# Approximate values from a learned model (not calculations)

## iron(110) on tellurium dioxide (101) (paratellurite type)
ML-r2SCAN+rVV10 results
remark: this method failed a lab check
ideal work of separation (W_sep): 2.05 J m⁻²

## Re(0001) on PdSi(111) (MnP structure)
ML-r2SCAN+rVV10 results
remark: this method failed a lab check
ideal work of separation (W_sep): 3.83 J m⁻²

## lead(111) on silica(100) (rutile structure)
ML-r2SCAN+rVV10 results
remark: this method failed a lab check
ideal work of separation (W_sep): 0.26 J m⁻²

## bismuth(0001) on N-terminated Ti₃AlN(001) (antiperovskite type)
ML-r2SCAN+rVV10 results
remark: this method failed a lab check
ideal work of separation (W_sep): 0.93 J m⁻²

## ruthenium(0001) on sodium fluoride (001) (rock salt type)
ML-r2SCAN+rVV10 results
remark: this method failed a lab check
ideal work of separation (W_sep): 0.44 J m⁻²

## iridium(111) on magnesium gallate (001) (spinel type)
ML-r2SCAN+rVV10 results
remark: this method failed a lab check
ideal work of separation (W_sep): 1.03 J m⁻²

## zinc(0001) on molybdenum monocarbide (101̄0) (tungsten carbide type)
ML-r2SCAN+rVV10 results
remark: this method failed a lab check
ideal work of separation (W_sep): 2.03 J m⁻²

## copper(001) on zirconium monosilicide (210) (FeB type)
ML-r2SCAN+rVV10 results
remark: this method failed a lab check
ideal work of separation (W_sep): 2.99 J m⁻²

## ruthenium aluminide (110) on Pb-terminated lead titanate (100) (tetragonal perovskite type)
ML-r2SCAN+rVV10 results
remark: this method failed a lab check
ideal work of separation (W_sep): 1.05 J m⁻²

## potassium(110) on vanadium nitride (001) (rock salt type)
ML-r2SCAN+rVV10 results
remark: this method failed a lab check
ideal work of separation (W_sep): 0.68 J m⁻²

## rhodium(111) on C-terminated ditungsten carbide (110) (ζ-Fe2N type)
ML-r2SCAN+rVV10 results
remark: this method failed a lab check
ideal work of separation (W_sep): 4.05 J m⁻²

## vanadium(110) on tin dioxide (101) (rutile type)
ML-r2SCAN+rVV10 results
remark: this method failed a lab check
ideal work of separation (W_sep): 4.85 J m⁻²

## molybdenum(110) on Hf-terminated strontium hafnate (010) (orthorhombic perovskite type)
ML-r2SCAN+rVV10 results
remark: this method failed a lab check
ideal work of separation (W_sep): 1.73 J m⁻²

## iridium(111) on tungsten trioxide (010) (monoclinic tungsten trioxide type)
ML-r2SCAN+rVV10 results
remark: this method failed a lab check
ideal work of separation (W_sep): 0.66 J m⁻²

## bismuth(0001) on barium fluoride (111) (fluorite type)
ML-r2SCAN+rVV10 results
remark: this method failed a lab check
ideal work of separation (W_sep): 0.21 J m⁻²

## palladium(001) on zirconium carbide (110) (rock salt type)
ML-r2SCAN+rVV10 results
remark: this method failed a lab check
ideal work of separation (W_sep): 4.43 J m⁻²

## Li(110) on LaGaO3(010) (orthorhombic perovskite structure)
ML-r2SCAN+rVV10 results
remark: this method failed a lab check
ideal work of separation (W_sep): 2.83 J m⁻²

## TiN(001) on ZrC(001) (rock salt structure)
ML-r2SCAN+rVV10 results
remark: this method failed a lab check
ideal work of separation (W_sep): 1.36 J m⁻²

## gallium(010) on tantalum hemicarbide (011̄1) (anti-CdI2 type)
ML-r2SCAN+rVV10 results
remark: this method failed a lab check
ideal work of separation (W_sep): 2.70 J m⁻²

## CuAu(101) on Nb-ended Nb2AlC(0001) (211 MAX structure)
ML-r2SCAN+rVV10 results
remark: this method failed a lab check
ideal work of separation (W_sep): 4.12 J m⁻²

## nickel(001) on Ti-terminated Ti₂AlN(0001) (211 MAX type)
ML-r2SCAN+rVV10 results
remark: this method failed a lab check
ideal work of separation (W_sep): 5.79 J m⁻²

## thallium(0001) on hafnium disilicide (101) (C49 type)
ML-r2SCAN+rVV10 results
remark: this method failed a lab check
ideal work of separation (W_sep): 1.20 J m⁻²

## indium(101) on zinc aluminate (001) (spinel type)
ML-r2SCAN+rVV10 results
remark: this method failed a lab check
ideal work of separation (W_sep): 0.52 J m⁻²

## antimony(0001) on Sr-terminated strontium hafnate (101) (orthorhombic perovskite type)
ML-r2SCAN+rVV10 results
remark: this method failed a lab check
ideal work of separation (W_sep): 0.37 J m⁻²